Compound	Symmetry	Method	Refractive index at 589 nm
ZrAs₈O₁₈	C2/c	ML-r2SCAN shifted to the HSE06 gap	1.9
Dy5Al3O12	Ia-3d	ML-r2SCAN shifted to the HSE06 gap	1.9